Output of a DFT surrogate for materials that may not exist (not first-principles results):

Sc2Co3Ir [R-3m] / ML-r²SCAN / average interband ε₂ between 800 and 2500 nm: 45.7
intermetallic Y8PdIn2 [Immm] / ML-r²SCAN / average interband ε₂ between 800 and 2500 nm: 32.9
La2Ge3 [Immm] / ML-r²SCAN / average interband ε₂ between 800 and 2500 nm: 29.9
intermetallic Co5Y4Ir [I-42m] / ML-r²SCAN / average interband ε₂ between 800 and 2500 nm: 33.3
Mg2Pd5B [I4mm] / ML-r²SCAN / average interband ε₂ between 800 and 2500 nm: 38.3
La36Ni18Sb5As4Pd12 [P4/mmm] / ML-r²SCAN / average interband ε₂ between 800 and 2500 nm: 29.5
intermetallic BaPt4Al9 [I4/mcm] / ML-r²SCAN / average interband ε₂ between 800 and 2500 nm: 36.0
intermetallic PdRh9Zn2 [P4/mmm] / ML-r²SCAN / average interband ε₂ between 800 and 2500 nm: 90.2
LaMg [P4/mmm] / ML-r²SCAN / average interband ε₂ between 800 and 2500 nm: 33.8
Sr2Ca2PdPtRh6 [R3m] / ML-r²SCAN / average interband ε₂ between 800 and 2500 nm: 49.1
intermetallic Ir5Y2Ga5 [P2/m] / ML-r²SCAN / average interband ε₂ between 800 and 2500 nm: 35.9
intermetallic TiCrMn2 [C2/c] / ML-r²SCAN / average interband ε₂ between 800 and 2500 nm: 33.2
Zr2Cu5ZnB2 [P4/mbm] / ML-r²SCAN / average interband ε₂ between 800 and 2500 nm: 35.9
intermetallic Mg6In2Ga [P4/mmm] / ML-r²SCAN / average interband ε₂ between 800 and 2500 nm: 53.7
intermetallic La3TiPd12 [P4/mmm] / ML-r²SCAN / average interband ε₂ between 800 and 2500 nm: 10.6
intermetallic LaScAu4Al2 [R-3m] / ML-r²SCAN / average interband ε₂ between 800 and 2500 nm: 39.4
aluminum telluride (Al5Te) [Cm] / ML-r²SCAN / average interband ε₂ between 800 and 2500 nm: 80.5
MgPd4Zn8 [I4/mmm] / ML-r²SCAN / average interband ε₂ between 800 and 2500 nm: 27.8
intermetallic Sr3Ca11Y3Al6 [P2/m] / ML-r²SCAN / average interband ε₂ between 800 and 2500 nm: 33.0
yttrium copper germanide (YCu2Ge2) [C2/m] / ML-r²SCAN / average interband ε₂ between 800 and 2500 nm: 22.7
Ge3Rh [Immm] / ML-r²SCAN / average interband ε₂ between 800 and 2500 nm: 33.2
intermetallic Ti3Co3Pt2 [Pmmm] / ML-r²SCAN / average interband ε₂ between 800 and 2500 nm: 34.4
CoSiIrPt [Amm2] / ML-r²SCAN / average interband ε₂ between 800 and 2500 nm: 34.3
Sc2IrIn3 [P63/mmc] / ML-r²SCAN / average interband ε₂ between 800 and 2500 nm: 30.5
YRh5Ge [P4/mmm] / ML-r²SCAN / average interband ε₂ between 800 and 2500 nm: 50.3
intermetallic Zr5MgGa4 [P4/mmm] / ML-r²SCAN / average interband ε₂ between 800 and 2500 nm: 31.3
Li2BaNi2Ge2 [R-3m] / ML-r²SCAN / average interband ε₂ between 800 and 2500 nm: 20.1
intermetallic Ca5MgSn6 [Immm] / ML-r²SCAN / average interband ε₂ between 800 and 2500 nm: 30.0
scandium nickel phosphide (Sc2Ni6P5) [I4/mmm] / ML-r2SCAN+rVV10 / average interband ε₂ between 800 and 2500 nm: 28.0
intermetallic Pd6AuIn [P-31m] / ML-r²SCAN / average interband ε₂ between 800 and 2500 nm: 39.0
intermetallic Al12AgPtRh10 [R3] / ML-r²SCAN / average interband ε₂ between 800 and 2500 nm: 33.4
SrPt5Ge3 [Cmcm] / ML-r²SCAN / average interband ε₂ between 800 and 2500 nm: 35.4